crystal; space group; case; functional; remark; result
non-crystalline Si32.5Lu3.6O51.1N12.8; -; -; ML-DFT-r2SCAN; a learned potential made the glass; static relative permittivity 5.68
CsNb3O8 (001); P21/m; -; ML-DFT-r2SCAN; -; ionisation energy 5.77 eV
Co2GaF7; P21212; -; ML-r2SCAN and HSE06; -; high-frequency dielectric constant 2.30
Ba3BeTe4; P-43m; -; ML-r2SCAN+rVV10; without LO-TO splitting; highest Γ-point phonon frequency 337 cm-1
W3Te2Se4; P-6m2; substitutional As on the Te site (As(Te)), at the defect's most favorable μ limit; ML-r2SCAN+rVV10 with HSE06 band edges; further charges may be stable; ΔH_f (E_F = E_VBM + E_g/2) 0.33 eV
ZnNi(PO4)(OH); P212121; -; ML-r2SCAN+U; without LO-TO splitting; highest Γ-point phonon frequency 3650 cm-1
Sr2CuNpO6; I4/m; -; ML-DFT-r2SCAN; -; average electron effective mass 4.4 m_0
Al31RuO48; R3; temperature: 300 K; ML-DFT-r2SCAN; -; isotopically pure lattice thermal conductivity 16.4 W/mK
Y2CuSn4; Amm2; -; ML-DFT-r2SCAN; -; Drude plasma frequency 3.84 eV
LuAlZrO5; Pnma; -; ML-DFT-r2SCAN; without LO-TO splitting; highest Γ-point phonon frequency 850 cm-1
amorphous H60Si27N13 at 2.221 g/cm³; -; -; ML-r2SCAN+rVV10; a learned potential made the glass; elastic modulus (E) 90 GPa
non-crystalline Si25.7La8.9Ca2.6O53.3N9.4; -; -; ML-r2SCAN+rVV10; a learned potential made the glass; mass density (ρ) 3.68 g/cm^3
GaFe4BiWO11; Pnma; -; ML-r2SCAN+U and HSE06; -; high-frequency dielectric constant 5.41
La3AlCrS7 (120); Pmn21; -; ML-DFT-r2SCAN; -; γ_surf 0.70 J/m2
potassium strontium carbonate fluoride (KSr(CO3)F); P-6m2; -; ML-DFT-r2SCAN; -; hole effective mass 2.29 m_0
PdIn (010); Pnma; -; ML-RPBE; -; work function Φ 4.10 eV
a-Sc0.7Y0.3O1.5–ML tungsten disulfide interface; -; -; ML-r2SCAN with hybrid band edges; "a learned potential made the glass; this method failed a lab check"; conduction band offset (CBO, the insulator minus the semiconductor) 2.78 eV
P63/mmc C(0001) on P4/nmm PbClF(001); -; -; ML-r2SCAN+rVV10 with HSE06 band edges; this method failed a lab check; barrier height Φ_Bn 0.48 eV
Cd3Te2S; P31m; Cd vacancy hopping, ion charge: 2, path: the easiest; ML-r2SCAN+rVV10 on a learned potential's paths; -; activation energy for migration 0.74 eV
hexagonal praseodymium(0001)/hexagonal gallium nitride (10-10) interface; -; -; ML-r2SCAN+rVV10 with HSE06 band edges; "this method failed a lab check; 4f levels left out"; barrier height Φ_Bn 0.93 eV
CdBeTe2; Pna21; Cd self-interstitial (Cd(i)), at the defect's most favorable μ limit; ML-r2SCAN with HSE06 band edges; further charges may be stable; ΔH_f (E_F = E_VBM + E_g/2) 2.72 eV
Ir(111) on C(110) (diamond structure); -; -; ML-r2SCAN+rVV10 with HSE06 band edges; -; barrier height Φ_Bn 4.13 eV
Cs2AuF4 (100); P4/mmm; from the bulk band edges; ML-DFT-r2SCAN; -; ionisation energy 4.55 eV
Zn3AlAsSe3; C2221; -; ML-DFT-r2SCAN; -; ε_∞ (r2SCAN) 6.93
Ni3Al2N4; C2/c; one aluminum and one nickel atom with their lattice sites swapped, charge: 0; ML-DFT-r2SCAN; -; close anti-site pair energy 1.10 eV
a-Sb2O5–ML molybdenum disulfide interface; -; -; ML-r2SCAN with hybrid band edges; "a learned potential made the glass; this method failed a lab check"; conduction band offset (CBO, the insulator minus the semiconductor) -0.99 eV
Ti3WPt; Cmcm; -; ML-DFT-r2SCAN; -; incompressibility 188 GPa
MnFe3B2; Fmm2; B vacancy hopping, path: the easiest; ML-r2SCAN on a learned potential's paths; -; activation energy for migration 1.77 eV
SrMgGaF7; Pnma; -; ML-DFT-HSE06; -; estimated bandgap 8.55 eV
Hf6AgAu; P4/mmm; -; ML-DFT-PBEsol; -; estimated bandgap 0.00 eV
ML molybdenum disulfide/zirconium ditelluride; -; -; ML-r2SCAN+rVV10; -; unrelaxed work of separation W_sep 0.26 J/m2
LaAgSe2; Pmma; -; ML-DFT-r2SCAN; without LO-TO splitting; highest Γ-point phonon frequency 185 cm-1